Neural-network predictions for known or invented materials (not calculations).

At the ML-r2SCAN+rVV10 level, the (010) surface of Na6Sr9P2Se5O12 [Cm] shows an ionization potential of 3.21 eV. At the ML-DFT-r2SCAN level, the (11-26) surface of NaNO3 [R-3c] shows an ionization potential of 6.53 eV.